Throughout this document, values are a machine-learned model's estimates of what the named functional would produce, not calculations or measurements. Some random noise has been added.

For the complex formed by interstitial H and a Cu-for-Si substitution in 3C-SiC (F4̄3m), ML-predicted HSE gives the E_bind for neutral defects (isolated defects minus complex) as 3.3 eV.
The ML-predicted r²SCAN result for the interface segregation energy (lowest-energy interface site minus semiconductor bulk site) of the YRh5/Si(110) heterointerface hosting gallium on the Si sublattice (remark: an idealized interface) is about -1.03 eV.
For reference, the ML-predicted HSE pairing energy (positive if bound) for neutral pair from neutral constituents for Cl on N's site next to P on N's site in wurtzite GaN (P63mc) is 1.4 eV.
The complex binding energy (energy cost of separating the pair) for neutral defects that ML-predicted HSE assigns to a Cl–Sb defect pair (ClO–SbO) in sinoite (disilicon dinitride oxide) is 3.0 eV.
Within ML-predicted HSE, the pair dissociation energy (energy needed to split the neutral pair into isolated neutral defects) for one oxygen atom adsorbed on the sheet and an added zirconium atom on top of the layer on neighbouring sites in monolayer MoS2 comes to 3.7 eV.
The entry for Fe on the Hf site adjacent to an O monovacancy in monoclinic HfO2 records the ML-predicted HSE pair binding energy for neutral defects (positive means attraction) as 4.4 eV.
ML-predicted HSE puts the association energy (neutral pair from neutral constituents, energy released on pairing) for palladium at a substitutional site complexed with a zirconium interstitial defect (Pd_Si–Zr_i) in diamond cubic Si at 2.3 eV.
For Nb(110) in contact with LiF(110) (rock salt structure) across an interface containing chlorine at an areal density of 13.4 nm^-2 (remark: this method failed a lab check: a work of adhesion's change between two substrates), the ML-predicted r2SCAN+rVV10 interfacial work of separation (both surfaces relaxed, impurity retained by the one that binds it more strongly) is about 0.43 J/m2.
At the ML-predicted r²SCAN level, the dopant segregation energy (positive if the dopant prefers the semiconductor interior to every interface site) for the vanadium interstitial at the plane of contact between WNi4 and Si(100) (remark: an idealized interface) is -2.0 eV.
For the Al3Sc(111)/B-terminated HfB2(0001) (aluminium diboride structure) junction incorporating 0.81 ML of chlorine (remark: this method has passed no lab check, and failed one on pairs that react), the work of separation after relaxation at the ML-predicted r2SCAN+rVV10 level of theory is 0.8 J/m2.
